# Output of a DFT surrogate for materials that may not exist

UBa3TlS6 in R-3c by ML-DFT (r2SCAN) -> total (electronic + ionic) dielectric constant 16.3
La3AsS3 in P213 by ML-DFT (r2SCAN) -> valence-band hole effective mass 0.94 m_0
amorphous Si61W31Ba8 oxynitride with 66% N by ML-r²SCAN+rVV10 (remark: a learned potential made the glass) -> E 136 GPa
Pt2SnFe3Al2Mg4 in R-3m, neutral vacant Fe site, Fe-rich by ML-DFT (r2SCAN) -> formation energy 0.35 eV
KBa2NbO6 (11-2) in C2/c by ML-r²SCAN+rVV10 -> E_surf 0.70 J m-2
interface of GaSb with ZnSeTe (Te content 6.25%) on a (110) Ge substrate by ML-HSE06 + spin-orbit coupling (remark: this method failed a lab check) -> band offset VBM(GaSb) − VBM(ZnSe0.9375Te0.0625) 1.93 eV
Al3Sc(111) in contact with MgF2(110) by ML-r²SCAN+rVV10 (remark: this method failed a lab check) -> work of interfacial separation per unit area 0.58 J m-2
γ-Ca3P2O8, Fe substitutional on Ca by ML-DD-RSH-CAM (remark: further charges may be stable) -> E(0/-) - E_VBM 6.68 eV
LuBaLiO3 (112) in Cmcm by ML-r²SCAN+rVV10 -> ionization potential (IP) 3.97 eV
Ca2RaBaGe2 (111) in Fm-3m by ML-DFT (r2SCAN) -> E_surf 0.51 J m-2
Ni3CoHf4 in Pmm2 by ML-DFT (r2SCAN) -> Drude plasma energy ħΩ_p 3.08 eV
LaTe on GaAs(001) by ML-DFT (r2SCAN) -> interfacial energy per unit area (γ_int) 0.11 J m-2